Estimates for ideal, clean interfaces

- hexagonal Co(0001) covered by CoSi2(111): ML-estimated r²SCAN+rVV10 work of separation 3.96 J/m²
- Pt3Ge2(001) covered by TiAl(110): ML-estimated r²SCAN+rVV10 work of separation 2.99 J/m²